ML-r²SCAN gives a (10$\bar{1}$0) slab of LiCl [P6$_{3}$mc, #186] an ionization potential of 7.8 eV. ML-r²SCAN gives the (100) surface of CoVO4 [I41/amd] an ionization potential of 7.5 eV. ML-r²SCAN gives a (001) slab of Li$_{5}$YS$_{4}$ [P2/m, #10] an ionization potential of 4.8 eV. ML-r²SCAN predicts that a (110) slab of Gd$_{2}$Si$_{2}$O$_{7}$ [C2/m, #12] has an ionization potential of 6.5 eV.